Estimates for ideal, clean interfaces

estimated r2SCAN+rVV10 predicts that MoO2(100) (P2_1/c) on an InSbS3(001) (Pnma) substrate (remark: this method failed a lab check: work of separation) has a work of interfacial separation of 0.73 J m⁻².
estimated r2SCAN+rVV10 gives Pm-3m NdCd(111) on Pm-3m ZrRh3(111) a work of interfacial separation of 3.57 J m⁻².
estimated r2SCAN+rVV10 predicts that Mg(0001) (P6_3/mmc) on an Er2O2Se(0001) (P-3m1) substrate (remark: this method failed a lab check: work of separation) has a work of interfacial separation of 1.04 J m⁻².
estimated r2SCAN+rVV10 gives Ti(0001) on an ilmenite-type MgTiO3(0001) substrate (remark: this method failed a lab check: a work of adhesion's change between two substrates) a work of separation (WoS) of 2.53 J m⁻².
estimated r2SCAN+rVV10 predicts that Fm-3m Co(110) on I4/mmm Gd2BiO2(001) has a work of interfacial separation of 2.87 J m⁻².
estimated r2SCAN+rVV10 predicts that Ni2Si(100) (Pnma) on a Bi4Se3(0001) (R-3m) substrate has a work of interfacial separation of 1.59 J m⁻².
estimated r2SCAN+rVV10 predicts that Os(10-10) (P6_3/mmc) on a TaBO4(110) (I4_1/amd) substrate (remark: this method failed a lab check: work of separation) has a work of interfacial separation of 1.93 J m⁻².
estimated r2SCAN+rVV10 predicts that Rh(111) (Fm-3m) on a PdSi(101) (Pnma) substrate has a work of interfacial separation of 3.83 J m⁻².
estimated r2SCAN+rVV10 gives CuAl(10-1) (C2/m) on a MoP2(010) (Cmc2_1) substrate a work of interfacial separation of 1.76 J m⁻².
estimated r2SCAN+rVV10 predicts that P4/mmm TiAlN2(001) [rock salt (100)] on Cmc21 Al4CO4(010) (remark: this method failed a lab check: work of separation) has a work of interfacial separation of 1.41 J m⁻².
estimated r2SCAN+rVV10 gives Ag2GeO3(010) (P2_12_12_1) on a Na2PtO2(011) (Immm) substrate a work of interfacial separation of 1.02 J m⁻².
estimated r2SCAN+rVV10 predicts that P21/m Zn3Mo2O9(10-2) on P63mc CdS(11-20) has a work of interfacial separation of 0.5 J m⁻².